Output of a DFT surrogate for known or invented materials (not first-principles results)

| Crystal | Symmetry | Theory | Smallest principal value of unscreened ħω_p [eV] |
|---|---|---|---|
| Pt2In9 | P2/m | ML-DFT-r2SCAN | 4.54 |
| Sc₁₀B₂Cl₁₅ | P6̄ | ML-r2SCAN+rVV10 | 0.26 |
| Mg₂Si₃Bi₄ | C2/m | ML-r2SCAN+rVV10 | 1.83 |
| La₂Mg₁₇ | R3̄m | ML-DFT-r2SCAN | 2.91 |
| LaScAg6 | C2/m | ML-DFT-r2SCAN | 3.53 |
| Nb₈Co₇Ni₈Pt | P6₃/mmc | ML-DFT-r2SCAN | 1.75 |
| YHf₂Sc₃Ta₃Ge₆ | Fmmm | ML-DFT-r2SCAN | 1.93 |
| CaMg₂Al₂Ga₂ | R3̄m | ML-DFT-r2SCAN | 3.55 |
| Mn₂Pd₃Pt | Cmmm | ML-DFT-r2SCAN | 4.09 |
| ordered Sr₀.₅Ca₀.₅Pt₂In | P6̄m2 | ML-DFT-r2SCAN | 3.58 |
| CoNiAg10Ge2As2Au6 | I4mm | ML-DFT-r2SCAN | 3.63 |
| Ca2Pd5Au2S8 | I4/mcm | ML-r2SCAN+rVV10 | 1.07 |
| La₆Mg₈In₃Ni₆Pd₅ | P6₃/mmc | ML-DFT-r2SCAN | 2.08 |
| Pt₂AgZn | R3m | ML-r2SCAN+rVV10 | 5.91 |
| Y₂NiIrIn₄ | Amm2 | ML-DFT-r2SCAN | 3.29 |
| Ba₇LaNi₃₇Ge₁₅ | P6₃/mcm | ML-DFT-r2SCAN | 1.14 |
| Ca₂Au₃AlGe₄ | P4̄m2 | ML-DFT-r2SCAN | 2.25 |
| LaZn₂Ge₂ | I4/mmm | ML-DFT-r2SCAN | 4.03 |
| La₃AgN | Cmcm | ML-r2SCAN+rVV10 | 2.23 |
| Mg₉In₂W | P4/mmm | ML-DFT-r2SCAN | 4.31 |
| RhGa₃Al₄ | R3 | ML-DFT-r2SCAN | 4.34 |
| LaAg₄Se₂ | P4/m | ML-r2SCAN+rVV10 | 1.90 |
| Sc₄Ir₂CuSn | R3̄m | ML-DFT-r2SCAN | 3.64 |
| NiRuIr₂ | P4/mmm | ML-DFT-r2SCAN | 6.53 |
| Y3Si2AgBiRh3 | P2 | ML-DFT-r2SCAN | 1.88 |
| CaZn6Si6 | Immm | ML-DFT-r2SCAN | 3.60 |
| La₃Y₂Se₆ | P1 | ML-r2SCAN+rVV10 | 2.16 |
| Nb₃Rh₃Pt₂ | Pmmm | ML-DFT-r2SCAN | 4.07 |
| VMg₃Ge₂ | P6₃/mmc | ML-DFT-r2SCAN | 2.00 |
| Ba₄Zn₃PPd | I4/m | ML-DFT-r2SCAN | 1.62 |
| Y₄Rh₂Ir | P3m1 | ML-DFT-r2SCAN | 3.11 |
| SiTiN | P6̄m2 | ML-DFT-r2SCAN | 3.53 |